Surrogate-model predictions

formula  symmetry  system  theory  migration barrier [eV]
zirconium dioxide  P42/nmc  interstitial Au diffusion, tetragonal, charge state -1  estimated r2SCAN  1.37
titania  P42/mnm  interstitial Fe diffusion, rutile, charge state 0  ML-r2SCAN  0.7